* SrCaO2 in #141, point defect Ni_Sr, in the growth that favours it most: ML-r2SCAN with HSE06 band edges (remark: further charges may be stable) formation energy with Fermi level in mid gap 1.52 eV
* Hf2Zr2Cu3P2O16 in #2: ML-DFT-r2SCAN hole mass 13.4 m_e